However they are worded, all statements below give machine-learned estimates of the named method's results, not calculations or measurements. Some random noise has been added.

Modelling a substitutional Te atom at the interface of Si(001) with an overlayer of amorphous ErLaO3 (remark: an idealized interface; a learned potential made the glass) with estimated r2SCAN, one finds that the segregation energy (minimum dopant energy over interface sites minus its energy within the semiconductor) is about -1.2 eV.
The interface segregation energy (referenced to the dopant inside the semiconductor, negative if the best interface site attracts it) for the F_i defect at the junction of Mg and Si(110) (remark: an idealized interface), according to estimated r2SCAN, is -3.6 eV.
Note on the Ni(001)/TaN(001) (rock salt structure) stack with 10.4 atoms of P per square nanometre between the layers (remark: this method has passed no lab check, and failed one on pairs that react): relaxed work of separation with estimated r2SCAN+rVV10 is 1.96 J/m².
Going by estimated r2SCAN, the interfacial segregation energy for the P_Si substitutional defect where Pd meets Si(110) (remark: an idealized interface) should be about -2.03 eV.
Note that the estimated HSE06 trapping energy (energy released when the neutral cluster binds one more neutral interstitial) for a single Mo interstitial held at the vacancy-dopant cluster S3V in Si (Fd-3m) is 1.86 eV.
If estimated HSE06 is used for a single Y atom replacing Hf and the Co-on-Zr substitution on neighbouring sites in Hf0.5Zr0.5O2 in hafnia's polar orthorhombic form, with Hf and Zr in alternate (001) planes (remark: all defects neutral), the resulting defect-defect binding energy is 0.6 eV.
At the estimated HSE06 level, the pair stabilization energy (energy saved by combining two neutral defects into a neutral complex) for a defect pair in Ge with a substitutional Co atom next to Zn on a host lattice site is about 0.1 eV.
Question: For the Br_O substitutional defect and the Cr_Sn substitutional defect in adjacent positions in the SnO2 (P42/mnm) lattice, what is the defect binding energy (pair and separate parts all uncharged, positive means bound) in estimated HSE06? Answer: about 3.0 eV.
Turning to the Ru_i defect at the interface between Li and Ge(111) (remark: an idealized interface), the estimated r2SCAN interfacial dopant segregation energy amounts to -1.2 eV.
Density functional theory with estimated r2SCAN puts the best-site segregation energy for the Hf_i defect at the plane of contact between amorphous Hf0.6Mg0.4O1.6 and Si(001) (remark: an idealized interface; a learned potential made the glass) at -2.32 eV.
System: substitutional Zn on the Ge site at an interface site in the YSi/Ge(001) stack (remark: an idealized interface); functional: estimated r2SCAN; best-site segregation energy: about -1.03 eV.
Estimated r2SCAN interface segregation energy for a substitutional Ge atom at the junction of Ir2Si and Si(111) (remark: an idealized interface): 0.0 eV.
If you need the pairwise binding energy for one Mn atom in an interstitial position captured by a single W vacancy in bulk 2H-WSe2 (remark: all defects neutral), estimated HSE06 gives about 4.2 eV.
